Surrogate-model predictions

cubic Si(100) with a cubic SrTe(100) overlayer; surrogate r2SCAN+rVV10; work of separation per unit area: 0.66 J m⁻²
Ni(001)/ZnTiO3(0001); surrogate r2SCAN+rVV10 (remark: this method failed a lab check: a work of adhesion's change between two substrates); interface separation energy: 1.36 J m⁻²
cubic Mo3Ga(111) with a cubic Co2MnSi(111) overlayer; surrogate r2SCAN+rVV10; work of separation per unit area: 5.42 J m⁻²
rhombohedral KSmS2(0001) with an orthorhombic IrGe(011) overlayer; surrogate r2SCAN+rVV10 (remark: this method failed a lab check: work of separation); work of separation per unit area: 0.34 J m⁻²
rhombohedral NaLuS2(0001) with a triclinic HfZrO4(101) [baddeleyite (-101)] overlayer; surrogate r2SCAN+rVV10; work of separation per unit area: 0.71 J m⁻²
Tl(0001)/Ta2B(101); surrogate r2SCAN+rVV10 (remark: this method has passed no lab check, and failed one on pairs that react); interface separation energy: 2.11 J m⁻²
cubic NbRh3(110) with a tetragonal Pt3Ge(211) overlayer; surrogate r2SCAN+rVV10; work of separation per unit area: 4.78 J m⁻²
cubic ZrCoBi(100) with a hexagonal NiAs(10-11) overlayer; surrogate r2SCAN+rVV10 (remark: this method failed a lab check: work of separation); work of separation per unit area: 2.41 J m⁻²